Surrogate-model predictions

Q: What does ML-predicted r2SCAN+rVV10 give for hexagonal MgB₂(101̄1) deposited on rhombohedral Ti₅Al₂C₃(0001)?
A: The work of separation per unit area is 3.85 J/m².

Q: What does ML-predicted r2SCAN+rVV10 give for cubic PdAs₂(100) deposited on cubic HgF₂(100) (remark: this method failed a lab check: work of separation)?
A: The work of separation per unit area is 1.61 J/m².

Q: What does ML-predicted r2SCAN+rVV10 give for orthorhombic FeAl₆(111) deposited on hexagonal Tc(0001)?
A: The work of separation per unit area is 4.15 J/m².

Task: estimate the ML-predicted r2SCAN+rVV10 result for tetragonal CoPt(101) deposited on tetragonal YSi₂(101).
Answer: work of separation per unit area 3.42 J/m²

Q: What does ML-predicted r2SCAN+rVV10 give for orthorhombic Ru₅Si₃(100) deposited on cubic Mo(110)?
A: The work of separation per unit area is 5.3 J/m².

Task: estimate the ML-predicted r2SCAN+rVV10 result for I4/mmm In(110) on I-42m Zr3GeO8(001) (remark: this method failed a lab check: work of separation).
Answer: work of separation per unit area 0.56 J/m²

Q: What does ML-predicted r2SCAN+rVV10 give for tetragonal TlInTe₂(110) deposited on orthorhombic Sr₂Sn(001)?
A: The work of separation per unit area is 1.19 J/m².

Q: What does ML-predicted r2SCAN+rVV10 give for trigonal Rb₂PtC₂(101̄0) deposited on monoclinic ScTaO₄(110)?
A: The work of separation per unit area is 0.36 J/m².

Q: What does ML-predicted r2SCAN+rVV10 give for hexagonal LaCu₂(101̄1) deposited on cubic VFeSb(110) (remark: this method failed a lab check: work of separation)?
A: The work of separation per unit area is 2.58 J/m².

Q: What does ML-predicted r2SCAN+rVV10 give for Cu(111) on a B-terminated MoB₂(0001) substrate (remark: this method has passed no lab check, and failed one on pairs that react)?
A: The interface separation energy is 3.25 J/m².

Task: estimate the ML-predicted r2SCAN+rVV10 result for hexagonal WC(101̄1) deposited on orthorhombic Cu₃Al(021).
Answer: work of separation per unit area 3.75 J/m²

Task: estimate the ML-predicted r2SCAN+rVV10 result for hexagonal Cd(0001) deposited on cubic Na₂Se(110) (remark: this method failed a lab check: work of separation).
Answer: work of separation per unit area 0.49 J/m²

Task: estimate the ML-predicted r2SCAN+rVV10 result for monoclinic NbTe₂(201̄) deposited on tetragonal HfH₂(101).
Answer: work of separation per unit area 0.93 J/m²

Q: What does ML-predicted r2SCAN+rVV10 give for I4/mmm OsAl2(001) on Pn-3m SiC2N4(100)?
A: The work of separation per unit area is 1.65 J/m².

Task: estimate the ML-predicted r2SCAN+rVV10 result for cubic TmTl(110) deposited on cubic LiGa(111).
Answer: work of separation per unit area 1.3 J/m²

Q: What does ML-predicted r2SCAN+rVV10 give for rhombohedral Bi(0001) deposited on trigonal CaMg₂Bi₂(0001) (remark: this method failed a lab check: work of separation)?
A: The work of separation per unit area is 0.62 J/m².

Q: What does ML-predicted r2SCAN+rVV10 give for tetragonal LaOBr(001) deposited on trigonal SrZn₂As₂(101̄1)?
A: The work of separation per unit area is 0.32 J/m².

Task: estimate the ML-predicted r2SCAN+rVV10 result for cubic ZrMo₂(111) deposited on SnSe(100) [Pnma] (remark: this method failed a lab check: work of separation).
Answer: work of separation per unit area 2.97 J/m²

Task: estimate the ML-predicted r2SCAN+rVV10 result for I4/m Ti5Se4(100) on Fm-3m Yb(111).
Answer: work of separation per unit area 1.31 J/m²

Task: estimate the ML-predicted r2SCAN+rVV10 result for La(001) on a ThO₂(110) substrate (remark: this method failed a lab check: a work of adhesion's change between two substrates).
Answer: interface separation energy 1.5 J/m²

Task: estimate the ML-predicted r2SCAN+rVV10 result for trigonal Ti₆O(0001) deposited on rhombohedral ZnGeO₃(0001) (remark: this method failed a lab check: work of separation).
Answer: work of separation per unit area 2.46 J/m²

Task: estimate the ML-predicted r2SCAN+rVV10 result for tetragonal PbClF(001) deposited on hexagonal AgCoO₂(0001).
Answer: work of separation per unit area 0.61 J/m²

Task: estimate the ML-predicted r2SCAN+rVV10 result for cubic Co₂FeAl(111) deposited on tetragonal MoO₂(001).
Answer: work of separation per unit area 2.82 J/m²

Q: What does ML-predicted r2SCAN+rVV10 give for W(110) on a LaOCl(001) substrate (remark: this method failed a lab check: a work of adhesion's change between two substrates)?
A: The interface separation energy is 0.65 J/m².

Task: estimate the ML-predicted r2SCAN+rVV10 result for Fm-3m Mg2Si(110) on P21/c LaTaO4(001).
Answer: work of separation per unit area 0.98 J/m²

Q: What does ML-predicted r2SCAN+rVV10 give for Cmcm Pd3S(001) on I-42d CuGaS2(110) (remark: this method failed a lab check: work of separation)?
A: The work of separation per unit area is 1.36 J/m².

Task: estimate the ML-predicted r2SCAN+rVV10 result for tetragonal Cu₂WS₄(001) deposited on tetragonal LaSF(001).
Answer: work of separation per unit area 0.26 J/m²

Task: estimate the ML-predicted r2SCAN+rVV10 result for rhombohedral LiPb(101̄1) deposited on tetragonal RuO₂(110).
Answer: work of separation per unit area 2.39 J/m²

Task: estimate the ML-predicted r2SCAN+rVV10 result for W(110) [Pm3̄n] deposited on monoclinic Ta₆S(100).
Answer: work of separation per unit area 5.89 J/m²

Task: estimate the ML-predicted r2SCAN+rVV10 result for cubic V₃Sn(111) deposited on hexagonal NbSe₂(0001).
Answer: work of separation per unit area 2.29 J/m²

Q: What does ML-predicted r2SCAN+rVV10 give for CuZn(110) on a W₂C(111) substrate (remark: this method has passed no lab check, and failed one on pairs that react)?
A: The interface separation energy is 3 J/m².

Q: What does ML-predicted r2SCAN+rVV10 give for cubic Gd₂Ti₂O₇(110) deposited on cubic BeS(110)?
A: The work of separation per unit area is 1.1 J/m².